{"formula": "GaSi6Ge4As3", "sg": "No. 25", "xc": "ML-r2SCAN+rVV10", "stiffness coefficient c33 [GPa]": 106}
{"formula": "Sr5Re3O15F", "sg": "No. 185", "xc": "ML-r²SCAN", "stiffness coefficient c33 [GPa]": 117}
{"formula": "BaAl2(V2O7)2", "sg": "P-1", "xc": "ML-r²SCAN", "stiffness coefficient c33 [GPa]": 108}
{"formula": "Mn2NiMoPd4Pt5", "sg": "Immm", "xc": "ML-r²SCAN", "stiffness coefficient c33 [GPa]": 294}
{"formula": "UMn2Ge2", "sg": "No. 107", "xc": "ML-r²SCAN", "stiffness coefficient c33 [GPa]": 139}
{"formula": "Sr4Mn4O11", "sg": "No. 6", "xc": "ML-r2SCAN+U and HSE06", "stiffness coefficient c33 [GPa]": 260}
{"formula": "URh2Si2", "sg": "No. 139", "xc": "ML-r²SCAN", "stiffness coefficient c33 [GPa]": 258}
{"formula": "PtB2O4", "sg": "No. 122", "xc": "ML-r²SCAN", "stiffness coefficient c33 [GPa]": 433}
{"formula": "LuSc2WRu4", "sg": "No. 123", "xc": "ML-r²SCAN", "stiffness coefficient c33 [GPa]": 321}
{"formula": "SrAl2Te4", "sg": "No. 66", "xc": "ML-r2SCAN+rVV10", "stiffness coefficient c33 [GPa]": 47}
{"formula": "NaMnP3O9", "sg": "No. 19", "xc": "ML-r2SCAN+U", "stiffness coefficient c33 [GPa]": 109}
{"formula": "AlGe8", "sg": "No. 166", "xc": "ML-r²SCAN", "stiffness coefficient c33 [GPa]": 144}
{"formula": "CaTiSb2", "sg": "No. 166", "xc": "ML-r2SCAN+rVV10", "stiffness coefficient c33 [GPa]": 88}
{"formula": "Zr3Sc3Al4C9", "sg": "No. 69", "xc": "ML-r²SCAN", "stiffness coefficient c33 [GPa]": 356}
{"formula": "Ni6Zn2N", "sg": "No. 123", "xc": "ML-r²SCAN", "stiffness coefficient c33 [GPa]": 283}
{"formula": "HfScZn4Fe3Pt5", "sg": "P-6m2", "xc": "ML-r²SCAN", "stiffness coefficient c33 [GPa]": 249}